# Properties predicted by machine learning for materials that may not exist

ML-r2SCAN meta-GGA run on TlCe3 (space group Pm-3m), (111) surface finished: work function = 3.19 eV
ML-r²SCAN with HSE06's shift run on Zn19Se46Te35 glass (remark: a learned potential made the glass; this method failed a lab check) finished: predicted Tauc gap = 0.85 eV